# Values estimated by a neural network for possibly hypothetical materials

| formula | space group | theory | heat of formation [eV per atom] |
|---|---|---|---|
| orthorhombic Fe$_{2}$Zr$_{3}$Pt$_{3}$ | Pmmm | ML-r²SCAN | -0.66 |